Approximate values from a learned model for known or invented materials (not calculations):

Al(111)/BaCu2O2(100)
functional: ML-r2SCAN+rVV10
remark: this method failed a lab check
interface separation energy: 1.44 J/m2

NiSi(011)/InSe(0001) [P63/mmc]
functional: ML-r2SCAN+rVV10
remark: this method failed a lab check
interface separation energy: 0.45 J/m2